Every entry in this file is a machine-learned estimate of what the listed functional would return, not a calculated or measured result. Some random noise has been added.

Modelling an extra Mo atom between lattice sites immediately neighbouring the Ta-on-Sn substitution in rutile SnO2 with ML-estimated HSE06, one finds that the binding energy (separated minus paired, all defects neutral) is -0.24 eV.
At the ML-estimated HSE06 level, the pair binding strength (energy by which the neutral pair lies below its separate neutral constituents) for the 1NN complex of a vacancy left by a missing O atom with Fe at a site normally held by Ti in TiO2 (P42/mnm) is about 2.63 eV.
For Ag at a site normally held by B adjacent to one Bi atom in place of a host B atom in cubic BN (remark: all defects neutral), ML-estimated HSE06 gives the binding energy as 3.93 eV.
We consider Sc at an interstitial site directly beside substitutional Ba on the Hf site in polar orthorhombic HfO2, for which the ML-estimated HSE06 binding energy (separated minus paired, all defects neutral) is 6.37 eV.
The pair binding energy (energy of the isolated neutral defects minus that of the neutral pair) obtained with ML-estimated HSE06 for the C-on-Mg substitution adjacent to a single H interstitial in rock-salt MgO is 4.1 eV.
For interstitial Co directly beside In at a site normally held by Ge in GeO2 (P42/mnm), the pair binding energy (neutral charge states, negative if unbound) expected from ML-estimated HSE06 is 3.6 eV.
The ML-estimated HSE06 prediction for the defect binding energy (pair and separate parts all uncharged, positive means bound) of a complex of Ti on the Ga sublattice and C on the N sublattice at nearest-neighbour separation in GaN is about 3.1 eV.
With ML-estimated HSE06, the neutral-pair binding energy (positive when the pair is more stable than its separate neutral parts) for a pair of adjacent defects in monolayer MoTe2 comprising the Li_Te substitutional defect and Se substituting for Mo is about 2.57 eV.
For a pair of adjacent defects in zinc-blende GaP comprising interstitial Ti and a single Sc interstitial (remark: all defects neutral), the binding energy at the ML-estimated HSE06 level of theory is 0.80 eV.
The ML-estimated HSE06 data give the neutral binding energy (referenced to the two isolated neutral defects, positive if pairing is favoured) for an interstitial H atom paired with one Zn atom in an interstitial position at nearest-neighbour distance in GaAs (F-43m) as about 1.3 eV.
Question: For the Ru_i defect and substitutional Bi on the Cd site in adjacent positions in the zinc-blende CdTe lattice, what is the pair binding energy (energy of the isolated neutral defects minus that of the neutral pair) in ML-estimated HSE06? Answer: about 1.8 eV.
The ML-estimated HSE06 result for the binding energy of a defect pair in fluorite CaF2 with an interstitial Cl atom next to a single Sc interstitial (remark: all defects neutral) is 7.66 eV.
Entry for the Mn_i defect immediately neighbouring a single As atom replacing Y in Y2O3: ML-estimated HSE06 binding energy (separated minus paired, all defects neutral) = 2.66 eV.
Based on ML-estimated HSE06, the neutral-state binding energy for the V_Zn defect and the Cr_i defect on neighbouring sites in ZnSe (F-43m) is estimated at about 4.92 eV.
For substitutional Bi on the La site as a nearest neighbour of the W_Al substitutional defect in rhombohedral LaAlO3, the binding energy (separated minus paired, all defects neutral) at the ML-estimated HSE06 level of theory is about 0.6 eV.
